Surrogate-model predictions

ML-HSE06 gives the In_Ge-Pt_Ge complex in zinc-blende SiGe (an ordered alloy) an energy lowering upon pairing, In_Ge(-1) + Pt_Ge(0) → In_Ge–Pt_Ge(-1) of 0.21 eV. surrogate HSE06 predicts that the Cl-on-Te substitution with Be substituting for Cd as its nearest neighbour in zinc-blende CdTe (F-43m) has a binding energy (positive if they attract) (Fermi level at mid-gap) of -0.03 eV. surrogate HSE06 predicts that the Al-on-Si substitution and Na on the Si sublattice side by side in alpha-quartz SiO2 (P3221) has a binding energy (Fermi level at the valence band's top) of 1.68 eV. ML-estimated HSE06 gives Ag on Ga's site next to interstitial Ni in wurtzite GaN (P63mc) a binding energy (positive if they attract) (Fermi level at the valence band's top) of 0.65 eV. ML-estimated HSE06 predicts that one As atom in place of a host O atom as a nearest neighbour of one N atom in an interstitial position in m-HfO2 has a binding energy of the pair in charge state +2 of 2.08 eV. ML-estimated HSE06 predicts that a Zn atom occupying a Ca site beside Be at a Ca site in fluorite CaF2 has an energy gain upon Be_Ca(+1) + Zn_Ca(0) → Be_Ca–Zn_Ca(+1) of 0.63 eV. estimated HSE06 gives the S_C-Sn_C complex in 4H-SiC (P63mc) a binding energy (attraction positive) for S_C(+1) + Sn_C(0) → S_C–Sn_C(+1) of -0.03 eV. surrogate HSE06 gives substitutional Sc on the Ga site paired with the V_Ga defect at nearest-neighbour distance in zinc-blende GaAs a complex binding energy for total charge -3 of 0.14 eV. estimated HSE06 predicts that W at a site normally held by Ge directly beside one Na atom in an interstitial position in rutile GeO2 (P42/mnm) has a fixed-charge binding energy for W_Ge(0) + Na_i(+1) + e⁻ → W_Ge–Na_i(0) of 0.27 eV. ML-estimated HSE06 predicts that the Ag_Ga substitutional defect immediately neighbouring N substituting for P in zinc-blende GaP (F-43m) has an energy released by the reaction Ag_Ga(0) + N_P(0) → Ag_Ga–N_P(0) of 0.49 eV. ML-predicted HSE06 gives the Ti-on-Ga substitution in the first coordination shell of C occupying one Ga site in β-Ga2O3 a binding energy (Fermi level at the conduction band's bottom) of 0.31 eV. estimated HSE06 gives O at a site normally held by N and Lu at a site normally held by Si side by side in sinoite (Si2N2O) a binding energy at E_F = the conduction band's bottom of -0.35 eV. surrogate HSE06 predicts that S on O's site next to interstitial H in cassiterite (SnO2) has a fixed-charge binding energy (q = +7) of -1.47 eV. surrogate HSE06 predicts that S on O's site next to interstitial Ni in bixbyite In2O3 (Ia-3) has a binding energy with pair and constituents neutral of 0.29 eV. ML-predicted HSE06 predicts that Fe replacing an Al atom paired with an extra, interstitial Be atom in wurtzite AlN has a fixed-charge binding energy (q = +2) of 0.2 eV. estimated HSE06 gives the nearest-neighbour configuration of one Be atom in an interstitial position and the Al-on-Ge substitution in diamond-cubic Ge a binding energy when E_F lies at the valence band's top of 0.87 eV. ML-HSE06 predicts that a single Ag atom replacing Hf and Te occupying one O site on neighbouring sites in HfZrO4 (Pc) (an ordered alloy) has a binding energy (attraction positive) for Ag_Hf(-1) + Te_O(+6) → Ag_Hf–Te_O(+5) of 3.91 eV. ML-predicted HSE06 predicts that N in place of one O atom next to substitutional Sc on the Al sublattice in α-Al2O3 (R-3c) has a binding energy of the complex formed via N_O(0) + Sc_Al(0) → N_O–Sc_Al(0) of 0.1 eV. ML-predicted HSE06 gives a complex of one Mg atom in place of a host B atom and a single As vacancy at nearest-neighbour separation in cubic BAs (F-43m) a binding energy (Fermi level at mid-gap) of 2.21 eV. ML-HSE06 predicts that O on La's site next to interstitial C in hexagonal La2O3 has a binding energy with pair and constituents neutral of 4.12 eV. surrogate HSE06 gives a single Ag atom replacing Si and an interstitial N atom side by side in silicon a binding energy (positive if they attract) (Ag_Si(0) + N_i(+1) → Ag_Si–N_i(+1)) of 1.16 eV. ML-estimated HSE06 gives Si on the O sublattice adjacent to interstitial Co in alpha-SnO (P4/nmm) an association energy for Si_O(0) + Co_i(+1) → Si_O–Co_i(+1) of 0.63 eV. surrogate HSE06 gives the nearest-neighbour pair of the B-on-Mg substitution and substitutional Re on the Mg site in rock-salt MgO a binding energy for B_Mg(+1) + Re_Mg(+1) → B_Mg–Re_Mg(+2) of 0.44 eV. ML-HSE06 predicts that Se at a site normally held by O next to a single Li atom replacing Zr in ZrSiO4 (I41/amd) has a reaction energy gain for Li_Zr(0) + Se_O(+2) → Li_Zr–Se_O(+2) of 4.03 eV. ML-estimated HSE06 predicts that Ag substituting for Ga immediately neighbouring Mg occupying one Zn site in InGaZnO4 (P2/m) (an ordered alloy) has a binding energy (attraction positive) for Ag_Ga(0) + Mg_Zn(0) → Ag_Ga–Mg_Zn(0) of 0.07 eV. estimated HSE06 predicts that substitutional Sr on the B site paired with a vacancy on the B sublattice at nearest-neighbour distance in BN (F-43m) has an association energy for Sr_B(+1) + v_B(0) → Sr_B–v_B(+1) of 3.88 eV. ML-HSE06 predicts that the nearest-neighbour configuration of a single F atom replacing S and one Si atom in place of a host W atom in 2H-WS2 (P63/mmc) has a binding energy (positive if they attract) (F_S(+1) + Si_W(-1) → F_S–Si_W(0)) of 1.28 eV. ML-estimated HSE06 predicts that the 1NN complex of the Cu interstitial with one Cu atom in an interstitial position in rutile TiO2 has a binding energy associated with Cu_i(+2) + Cu_i(+2) → Cu_i–Cu_i(+4) of 0.09 eV. ML-estimated HSE06 gives Ni at an interstitial site directly beside a single Zr atom replacing Cu in cuprite Cu2O a neutral complex dissociation energy of 0.44 eV. ML-predicted HSE06 predicts that the Nb_Zr-Re_Zr complex in monoclinic ZrO2 has a binding energy (positive if they attract) (Nb_Zr(-1) + Re_Zr(-1) → Nb_Zr–Re_Zr(-2)) of 0.05 eV. surrogate HSE06 predicts that substitutional Ti on the Si site directly beside a single Li atom replacing Si in β-Si3N4 has a binding energy (positive if they attract) (Li_Si(0) + Ti_Si(0) → Li_Si–Ti_Si(0)) of 0.45 eV. ML-predicted HSE06 predicts that Zn at a site normally held by La next to F at a site normally held by O in rhombohedral LaAlO3 has a binding energy (attraction positive) for F_O(+1) + Zn_La(-3) → F_O–Zn_La(-2) of 0.78 eV.